Surrogate-model predictions

| crystal | method | remark | work of separation W_sep [J m⁻²] |
|---|---|---|---|
| Pm-3n Nb3Au(100) on Fm-3m Li2Se(111) | ML-predicted r2SCAN+rVV10 | this method failed a lab check: work of separation | 1.2 |
| Nb(110) on NbSi2(0001) (C40 structure) | ML-predicted r2SCAN+rVV10 | this method has passed no lab check, and failed one on pairs that react | 4.57 |
| trigonal Zr5Te6(10-10) on a hexagonal NbSe2(0001) substrate | ML-predicted r2SCAN+rVV10 | - | 0.5 |
| Fm-3m Fe3Si(100) on I4/mmm Sr2ZnN2(001) | ML-predicted r2SCAN+rVV10 | this method failed a lab check: work of separation | 2.15 |
| Cmcm NiB(111) on Im-3m Mo(100) | ML-predicted r2SCAN+rVV10 | - | 4.54 |
| tetragonal ZnCN2(110) on a tetragonal SmSF(001) substrate | ML-predicted r2SCAN+rVV10 | - | 0.43 |
| Cmcm HfGe2(010) on Fm-3m NiO(100) | ML-predicted r2SCAN+rVV10 | this method failed a lab check: work of separation | 1.32 |
| Pb(001) on top of FeB-structured HfSi(111) | ML-predicted r2SCAN+rVV10 | this method has passed no lab check, and failed one on pairs that react | 1.36 |
| tetragonal Cr5B3(101) on a cubic NdHg(100) substrate | ML-predicted r2SCAN+rVV10 | - | 3.73 |
| orthorhombic W2C(010) on a cubic ZrW2(111) substrate | ML-predicted r2SCAN+rVV10 | - | 5.69 |
| Sr(111) on top of orthorhombic perovskite-structured NaTaO3(001) | ML-predicted r2SCAN+rVV10 | this method failed a lab check: a work of adhesion's change between two substrates | 1.12 |
| P4/mmm NbIr(101) on R-3m CaCN2(01-12) | ML-predicted r2SCAN+rVV10 | this method failed a lab check: work of separation | 1.07 |
| Re(0001) on top of GeO2(0001) (quartz type) | ML-predicted r2SCAN+rVV10 | this method failed a lab check: a work of adhesion's change between two substrates | 0.67 |
| Fm-3m Pb(100) on P4/nmm NdOCl(001) | ML-predicted r2SCAN+rVV10 | this method failed a lab check: work of separation | 0.25 |
| P-6m2 NbN(10-11) on Fddd TiGe2(111) | ML-predicted r2SCAN+rVV10 | - | 2.96 |
| tetragonal Sn(101) on a cubic Co2MnSi(111) substrate | ML-predicted r2SCAN+rVV10 | - | 3.25 |
| Ba(110) on GaN(11−20) (wurtzite structure) | ML-predicted r2SCAN+rVV10 | this method failed its lab check | 1.48 |
| K(110) on top of Al2O3(0001) (corundum type) | ML-predicted r2SCAN+rVV10 | this method failed a lab check: a work of adhesion's change between two substrates | 0.81 |
| orthorhombic Y3Ge5(011) on a tetragonal SrTiN2(001) substrate | ML-predicted r2SCAN+rVV10 | this method failed a lab check: work of separation | 1.15 |
| tetragonal CoGa3(100) on a cubic Cu(110) substrate | ML-predicted r2SCAN+rVV10 | - | 2.75 |
| Tl(0001) on top of β-YF3-structured YF3(001) | ML-predicted r2SCAN+rVV10 | this method failed a lab check: a work of adhesion's change between two substrates | 0.42 |
| cubic ThSe(100) on a tetragonal LaSF(001) substrate | ML-predicted r2SCAN+rVV10 | this method failed a lab check: work of separation | 1.38 |
| orthorhombic Pd7Se4(100) on an orthorhombic NiGe(011) substrate | ML-predicted r2SCAN+rVV10 | - | 2.42 |
| cubic YPd3(111) on a cubic Co2MnSi(111) substrate | ML-predicted r2SCAN+rVV10 | - | 3.35 |
| Ga(010) on top of Sr-terminated orthorhombic perovskite-structured SrZrO3(101) | ML-predicted r2SCAN+rVV10 | this method failed a lab check: a work of adhesion's change between two substrates | 0.86 |
| rhombohedral PtCoO2(0001) on a hexagonal Y5Ge3(0001) substrate | ML-predicted r2SCAN+rVV10 | - | 4.96 |
| tetragonal In(001) on an orthorhombic Nb2C(100) substrate | ML-predicted r2SCAN+rVV10 | - | 2.78 |
| cubic PtIn2(111) on an orthorhombic TlF3(101) substrate | ML-predicted r2SCAN+rVV10 | this method failed a lab check: work of separation | 2.64 |
| cubic VTc(110) on an orthorhombic TiSi(110) substrate | ML-predicted r2SCAN+rVV10 | - | 4.27 |
| cubic Cu(100) on a monoclinic Sr2Ru3O10(10-1) substrate | ML-predicted r2SCAN+rVV10 | - | 2.23 |
| W(111) [Im-3m] on an orthorhombic SiS2(010) substrate | ML-predicted r2SCAN+rVV10 | this method failed a lab check: work of separation | 2.1 |
| hexagonal Ru(0001) on a cubic Cu15Si4(100) substrate | ML-predicted r2SCAN+rVV10 | - | 3.85 |